Task: estimate the ML-HSE06 result for InGaI3 [P21/c, monoclinic].
Answer: predicted Eg^dir 2.86 eV

Task: estimate the ML-HSE06 result for pyrochlore Tl2Mn2O7.
Answer: predicted Eg^dir 1.61 eV

Q: What does ML-r2SCAN+U give for Hf2CuF7 [P-1, triclinic]?
A: The predicted Eg^dir is 2.31 eV.

Task: estimate the ML-HSE06 result for SrY7VGe7N8O16 [Cm, monoclinic].
Answer: predicted Eg^dir 3.79 eV

Task: estimate the ML-HSE06 result for Ti12CdH26C6O7 [C2221].
Answer: predicted Eg^dir 1.40 eV

Task: estimate the ML-HSE06 result for ordered In1.5Al2.5AsSe3 [I213, cubic].
Answer: predicted Eg^dir 1.95 eV

Task: estimate the ML-r2SCAN+rVV10 result for ordered Sr0.75Ca2.25VO6 [Pmmm, orthorhombic].
Answer: predicted Eg^dir 2.16 eV

Q: What does ML-HSE06 give for AmCa2Hf2O7 [Imm2, orthorhombic]?
A: The predicted Eg^dir is 1.64 eV.

Q: What does ML-r2SCANh give for CaZnS2 [P41212, tetragonal]?
A: The predicted Eg^dir is 3.61 eV.

Task: estimate the ML-HSE06 result for Li2CaFeF6 [R3, rhombohedral].
Answer: predicted Eg^dir 4.51 eV

Q: What does ML-HSE06 give for Y3SeBr7 [P3m1]?
A: The predicted Eg^dir is 4.19 eV.

Q: What does ML-HSE06 give for NaBaSbO4 [Pnma]?
A: The predicted Eg^dir is 4.46 eV.

Task: estimate the ML-HSE06 result for Tl3BiAs3Br3O4 [P1, triclinic].
Answer: predicted Eg^dir 2.80 eV

Q: What does ML-r2SCAN give for Ho2TiNi4Sb4 [I-42m, tetragonal] (remark: 4f levels left out)?
A: The predicted Eg^dir is 0.66 eV.

Q: What does ML-HSE06 give for BeAlAsSe [Ibca, orthorhombic]?
A: The predicted Eg^dir is 2.36 eV.

Task: estimate the ML-r2SCAN result for BaYb(BN2)Cl2 [Cm, monoclinic].
Answer: predicted Eg^dir 0.54 eV

Task: estimate the ML-HSE06 result for Fr2GeO2 [P-1].
Answer: predicted Eg^dir 2.46 eV

Q: What does ML-HSE06 give for LiHo3GeSe7 [P63, hexagonal] (remark: 4f levels left out)?
A: The predicted Eg^dir is 2.39 eV.

Task: estimate the ML-HSE06 result for FrFeSb [Pnma, orthorhombic].
Answer: predicted Eg^dir 1.51 eV

Q: What does ML-HSE06 give for Sr4GeO6 [P3, trigonal]?
A: The predicted Eg^dir is 4.31 eV.

Q: What does ML-HSE06 give for Zn2TeO3 [Cmc21]?
A: The predicted Eg^dir is 3.52 eV.

Task: estimate the ML-r2SCAN result for K7Ba5Na7Mg9H42 [P1, triclinic].
Answer: predicted Eg^dir 3.48 eV

Task: estimate the ML-HSE06 result for BaTl3CrSiS8 [P21/m, monoclinic].
Answer: predicted Eg^dir 2.05 eV

Q: What does ML-HSE06 give for Pb2ZrTcO6 [Fm-3m]?
A: The predicted Eg^dir is 2.36 eV.

Q: What does ML-r2SCAN+U+rVV10 give for Fe3Si4Se10(SeLi)2 [P1, triclinic]?
A: The predicted Eg^dir is 1.22 eV.

Task: estimate the ML-r2SCAN+U result for CaCrP4O12 [C2/c].
Answer: predicted Eg^dir 2.01 eV

Task: estimate the ML-HSE06 result for Cs2Ca2NpO6 [C2/m, monoclinic].
Answer: predicted Eg^dir 4.17 eV

Task: estimate the ML-r2SCAN result for Na5AcTl4Te2W4O24 [I41/a, tetragonal].
Answer: predicted Eg^dir 3.26 eV

Q: What does ML-r2SCAN+U give for Li3Mn2(P2O7)2 [P1, triclinic]?
A: The predicted Eg^dir is 1.28 eV.

Task: estimate the ML-r2SCAN+rVV10 result for C15H11FCl [Cc, monoclinic].
Answer: predicted Eg^dir 2.88 eV

Q: What does ML-HSE06 give for Cs6K2NaIn3As6 [P-1, triclinic]?
A: The predicted Eg^dir is 1.30 eV.

Task: estimate the ML-GW (G0W0@r2SCAN) result for Rb2Se(PSe4) [P-1, triclinic].
Answer: predicted Eg^dir 2.57 eV